Surrogate-model predictions

Within ML-predicted r2SCAN+rVV10, Ge(111) grown on AgCuS(001) is found to have a work of separation of 1.9 J/m².
Within ML-predicted r2SCAN+rVV10, Sm2O2S(0001) grown on Tl2PtCl6(110) is found to have a work of separation of 0.4 J/m².
P42/ncm AuBr(001) on Fd-3m CoCr2O4(100) was studied in ML-predicted r2SCAN+rVV10, where its work of separation equals 0.4 J/m².
Pnma LaLuO3(100) on C2/m Al2O3(100) was studied in ML-predicted r2SCAN+rVV10, where its work of separation equals 1.3 J/m².
RuO2(110) grown on Li2Se(110) was studied in ML-predicted r2SCAN+rVV10 (remark: this method failed a lab check: work of separation), where its work of separation equals 1.1 J/m².
Within ML-predicted r2SCAN+rVV10, CuAl2(101) grown on Nb6C5(021) is found to have a work of separation of 3.2 J/m².
Within ML-predicted r2SCAN+rVV10, Ti2O(10-10) grown on K2Te(111) (remark: this method failed a lab check: work of separation) is found to have a work of separation of 1 J/m².
Sb(0001) on a NbO(110) substrate was studied in ML-predicted r2SCAN+rVV10 (remark: this method has passed no lab check, and failed one on pairs that react), where its work of separation equals 1.8 J/m².
Within ML-predicted r2SCAN+rVV10, MnIr(112) grown on PdSb2(110) is found to have a work of separation of 3.1 J/m².
MnBi(10-10) grown on TiB2(10-12) was studied in ML-predicted r2SCAN+rVV10, where its work of separation equals 2.2 J/m².
Within ML-predicted r2SCAN+rVV10, Fe(110) on a Sr-terminated SrMoO3(001) substrate (remark: this method has passed no lab check, and failed one on pairs that react) is found to have a work of separation of 1.4 J/m².
Within ML-predicted r2SCAN+rVV10, P63/mmc Cr2AlC(0001) on Fd-3m TiW(100) [bcc (100)] is found to have a work of separation of 4.7 J/m².
BaGeF6(10-10) grown on K2SnCl6(100) was studied in ML-predicted r2SCAN+rVV10, where its work of separation equals 0.5 J/m².
Within ML-predicted r2SCAN+rVV10, NbC(100) grown on Na(110) is found to have a work of separation of 1 J/m².
Within ML-predicted r2SCAN+rVV10, Tl2PtCl6(111) grown on Na2S(111) is found to have a work of separation of 0.4 J/m².
Within ML-predicted r2SCAN+rVV10, Cmcm Pd3Te2(021) on Fm-3m Rb2Se(111) (remark: this method failed a lab check: work of separation) is found to have a work of separation of 0.6 J/m².
Within ML-predicted r2SCAN+rVV10, Mg(0001) grown on Pd3Te2(010) is found to have a work of separation of 1.9 J/m².
MgAu(111) grown on hexagonal ZnS(0001)A was studied in ML-predicted r2SCAN+rVV10 (remark: this method failed a lab check: work of separation), where its work of separation equals 1.4 J/m².
Within ML-predicted r2SCAN+rVV10, P4/mmm TiAl(001) on P-43n Ag3PO4(100) (remark: this method failed a lab check: work of separation) is found to have a work of separation of 4.2 J/m².
Within ML-predicted r2SCAN+rVV10, Pm-3m YPt3(100) on Fm-3m TaC(100) is found to have a work of separation of 3.2 J/m².
Within ML-predicted r2SCAN+rVV10, Fm-3m PbSe(110) on Fm-3m Cs2GeF6(111) is found to have a work of separation of 0.2 J/m².
Within ML-predicted r2SCAN+rVV10, CoGe(001) grown on SrS(100) (remark: this method failed a lab check: work of separation) is found to have a work of separation of 1.3 J/m².
Within ML-predicted r2SCAN+rVV10, Xe(111) grown on Ba5Ta4O15(0001) is found to have a work of separation of 0.2 J/m².
TaSe3(10-2) grown on fcc Co(100) was studied in ML-predicted r2SCAN+rVV10, where its work of separation equals 2.1 J/m².